Approximate values from a learned model (not simulated directly)

BiTbTe2 in R-3m was studied in ML-r2SCAN+rVV10, where its bulk elastic modulus equals 40.5 GPa.